At the ML-r²SCAN with hybrid band edges level, amorphous Nb$_{0.9}$Si$_{0.1}$O$_{2.45}$ on top of Ge (remark: a learned potential made the glass; this method failed a lab check) shows an electron barrier of 1.07 eV.